Estimated by a model fitted to DFT

Within surrogate r2SCAN+rVV10, tetragonal CuAl$_2$(101)/fcc Al(111) is found to have a work of separation of 2.08 J m⁻². Within surrogate r2SCAN+rVV10, C2/m In2Ge2O7(110) on P2/c GdTaO4(010) is found to have a work of separation of 2.23 J m⁻².